Estimates, from a fitted model

For each compound: ML-estimated volume per atom [Å³]; ML-estimated Debye temperature [K]; ML-estimated formation energy [eV/atom]; ML-estimated bulk modulus K [GPa]; ML-estimated melting temperature T_m [K]
HfS8W2: 25 199 -0.75 24.9 1100
Ge2InNdO7: 13.3 406 -2.4 133 1800
CrGe2: 14.4 467 -0.04 118 1200
NH4RuC5O5Br: 13.6 229 -0.57 11.5 500
As4FKO6: 16.6 261 -1.6 22.4 770
Mo2OBr8: 29 130 -0.78 11.9 480
Na2BiH9C2O3N2: 10.8 268 -0.64 19.6 520
C2Si2Tb: 13.0 547 -0.49 136 2300
FeH6CPO5F: 9.3 407 -1.3 35.9 580
Ca2HO9V3: 11.7 480 -2.7 85 1500
arsane: 14.8 185 0.13 5.8 220
HfCd3S2Cl6: 25 181 -1.5 28.2 920
BaC2F6Mo2O6: 14.2 273 -2.3 28.5 840
BaRhP6: 20 341 -0.67 63 1400
Ag4F24MnTe4V2: 15.1 205 -2.1 28.9 670
Sc3Co29P4B10: 10.2 493 -0.46 216 1600